# Machine-learning estimates for known or invented materials

| crystal | functional | remark | formation energy [eV/atom] |
|---|---|---|---|
| amorphous Ge0.11Si0.28Se0.51S0.1 | ML-r2SCAN+rVV10 | a learned potential made the glass | -0.32 |
| amorphous Zn0.37Mg0.32Sn0.31O1.31 | ML-r2SCAN+rVV10 | a learned potential made the glass | -2.02 |
| amorphous Sr0.64B0.19Al0.17O1.18 | ML-r2SCAN+rVV10 | a learned potential made the glass | -3.10 |
| amorphous As58Ga11In7Se24 | ML-r2SCAN+rVV10 | a learned potential made the glass | -0.15 |
| amorphous C63Zr28N9 at 2.681 g/cm³ | ML-r2SCAN+rVV10 | a learned potential made the glass | -0.20 |
| Co0.48Mn0.17B0.35 glass | ML-r²SCAN | a learned potential made the glass | -0.05 |
| amorphous Ge0.24Se0.35S0.41 | ML-r2SCAN+rVV10 | a learned potential made the glass | -0.16 |
| amorphous Fe76Si18O6 at 2.133 g/cm³ | ML-r2SCAN+rVV10 | a learned potential made the glass | -0.08 |
| amorphous Lu11Se89 | ML-r2SCAN+rVV10 | a learned potential made the glass | -0.23 |
| amorphous In0.27Ga0.23S0.5 | ML-r2SCAN+rVV10 | a learned potential made the glass | -0.65 |
| amorphous W0.78Zn0.22O2.56 | ML-r2SCAN+rVV10 | a learned potential made the glass | -2.19 |
| amorphous zirconium scandium oxynitride (Sc/(Zr+Sc) = 0.09, N/(N+O) = 0.42) | ML-r2SCAN+rVV10 | a learned potential made the glass | -2.79 |